Estimates, from a fitted model

Columns: ML-estimated elastic stiffness constant C33 [GPa]; ML-estimated melting temperature [K]
Zn<sub>0.06</sub>Be<sub>1.94</sub>SiO<sub>4</sub> = 370, 1945
HoB<sub>2</sub>Rh<sub>2</sub>C = 320, 2016
Ca<sub>0.3</sub>Zn<sub>0.7</sub>MoO<sub>4</sub> = 120, 1296
Cs<sub>6</sub>Na<sub>2</sub>Cr<sub>4</sub>ZrO<sub>18</sub> = 57, 1167
Mg<sub>0.035</sub>Zr<sub>0.035</sub>Al<sub>0.4464</sub>B<sub>0.4836</sub>N = 330, 1881
CsTbF4 = 80, 1260
Se<sub>2</sub>SmTl = 71, 1507
Ag0.5Tl0.5YS2 = 100, 1515
LuTe<sub>2</sub> = 120, 1612
ZrP<sub>2</sub>PdS<sub>9</sub> = 34, 950
Ti<sub>5</sub>O<sub>3</sub> = 350, 2331
La<sub>0.05</sub>Nd<sub>0.95</sub> = 58, 1224
K3AgCr2O8 = 57, 927
Li<sub>0.02</sub>Zr<sub>0.98</sub> = 150, 1886
Ba<sub>0.01</sub>Mg<sub>0.0041</sub>Mn<sub>0.98</sub>Be<sub>0.0059</sub>CO<sub>3</sub> = 130, 1311
HfNbAlC = 300, 2487
Ba<sub>2</sub>CoSi<sub>2</sub>S<sub>7</sub> = 70, 1432
Mn<sub>2</sub>B<sub>3</sub>P<sub>3</sub>O<sub>16</sub> = 130, 1106
TiFe2Si2C (I4/mmm) = 350, 1710
Ti2O = 340, 2332
KO0.6N2.4 (I4/mcm) = 36, 593
K<sub>3</sub>Cr<sub>2</sub>I<sub>9</sub> = 27, 782
V<sub>5</sub>S<sub>3</sub> = 280, 1966
OTe<sub>2</sub> = 60, 819
B2CCeCo2 = 300, 1856
molybdenum monocarbide = 800, 2913
Mn<sub>3</sub>Co<sub>2</sub>B<sub>3</sub>F<sub>21</sub> = 66, 698
HfCoCl6 = 35, 825
Ru<sub>0.85</sub>Os<sub>0.15</sub> = 660, 2519